Machine-learning estimates, not calculations

body-centered tetragonal In (110)/hexagonal Hf2S (10-12) stack by ML-predicted r²SCAN+rVV10 → ideal work of separation (W_sep) 2.65 J/m2
rosiaite-type PbSb2O6 (10-11)/rhombohedral Ba2NF (01-12) stack by ML-predicted r²SCAN+rVV10 → ideal work of separation (W_sep) 1.06 J/m2
cubic LaH2 (110)/palmierite-type Ba3V2O8 (0001) stack by ML-predicted r²SCAN+rVV10 (remark: this method failed a lab check: work of separation) → ideal work of separation (W_sep) 0.63 J/m2
cubic Cs2PtCl6 (100)/cubic Cs2PbCl6 (100) stack by ML-predicted r²SCAN+rVV10 → ideal work of separation (W_sep) 0.48 J/m2